Surrogate-model predictions

With ML-DFT-HSE06, we obtain for the Zr(Ga)–Ge(Ga) pair in α-GaN an association energy (positive = bound) for neutral pair from neutral constituents of -0.38 eV.
Calculations on K on Sr's site next to Y on Ti's site in tetragonal SrTiO3 (I4/mcm) with ML-DFT-HSE06 yield an association energy (positive = bound) for (K(Sr)-Y(Ti))⁻² from K(Sr)⁻¹ + Y(Ti)⁻¹ of -0.25 eV.
Calculations on the K(i)–Hf(Si) pair in beta-Si3N4 with ML-estimated DFT-HSE06 yield an association energy (positive = bound) for neutral pair from neutral constituents of 1.76 eV.
Calculations on Br diffusing interstitially in zinc-blende GaP (+1 charge state) with estimated DFT-r2SCAN yield a migration barrier of 1.24 eV.
Calculations on the Ga(Hf)–Ca(Hf) pair in HfZrO4 (Pc, no. 7) (an ordered alloy) with estimated DFT-HSE06 (remark: shallow levels aren't counted) yield an acceptor ionization energy (0/-1) of 0.94 eV.
Calculations on the Ti(Ge)–As(Ge) pair in rutile GeO2 (P4_2/mnm, no. 136) with ML-estimated DFT-HSE06 (remark: shallow levels aren't counted) yield an E_c − ε(+1/-1) of 0.18 eV.
Calculations on Si on Hf's site next to interstitial N in HfO2 (Pca21) with surrogate DFT-HSE06 yield an association energy (positive = bound) for (Si(Hf)-N(i))⁺⁴ from Si(Hf)⁺¹ + N(i)⁺³ of 2.28 eV.
With ML-estimated DFT-HSE06, we obtain for Ba on Al's site next to Fe on Al's site in alpha-Al2O3 (R-3c) (remark: shallow levels aren't counted) an ε(-2/-3) − E_v of 7.86 eV.